A fitted model's guesses (not simulated directly):

Within ML-r2SCAN meta-GGA, Ca₇Ga₃N₂ [Cmmm, no. 65] is found to have a mean linear thermal expansion at 300 K of 14.8 ppm/K.

niobium subnitride (Nb₂N) [P4/mmm, no. 123] was studied in ML-r2SCAN, quasi-harmonic to first order, where its mean linear thermal expansion at 300 K by r2SCAN equals 5.3 10⁻⁶/K.